| formula | space group | method | result |
|---|---|---|---|
| TaAlO<sub>4</sub> | Pnna | ML-DFT-r2SCAN | ε<sub>∞</sub> (r2SCAN) 4.3 |
| Li<sub>3</sub>Al<sub>2</sub>Ge<sub>2</sub>Sb<sub>3</sub>Br<sub>28</sub> | P2<sub>1</sub> | ML-DFT-r2SCAN | ε<sub>∞</sub> (r2SCAN) 3.8 |
| K<sub>2</sub>Mo<sub>2</sub>O<sub>7</sub> | P-1 | ML-DFT-r2SCAN | ε<sub>∞</sub> (r2SCAN) 3.1 |
| Ba<sub>2</sub>MgSbAs | Cmc2<sub>1</sub> | ML-DFT-HSE06 | optical dielectric constant 8 |
| Li6Co5(P2O7)4 | P-1 | ML-DFT-HSE06 | optical dielectric constant 2.7 |
| Li<sub>2</sub>ErFePt<sub>2</sub>O<sub>8</sub> | Ima2 | ML-DFT-r2SCAN | ε<sub>∞</sub> (r2SCAN) 6.0 |
| GaSnO<sub>3</sub> | P-31m | ML-DFT-r2SCAN | ε<sub>∞</sub> (r2SCAN) 4.0 |
| ZnInS2 | P-3m1 | ML-DFT-HSE06 | optical dielectric constant 5.8 |